TiS₂(0001) on top of CdBr₂(0001) [4H polytype] | ML-r2SCAN+rVV10 (remark: this method failed a lab check) | W_sep: 0.2 J/m²